Formula; Space group; Theory; Result
IrC; P3; ML-r2SCAN meta-GGA; first (lowest) plasmon energy 19.5 eV
Cd₇I₄Br₈; C2/c, monoclinic; ML-r2SCAN+rVV10 shifted to the HSE06 gap; refractive index at 589 nm for light polarized along c 2.23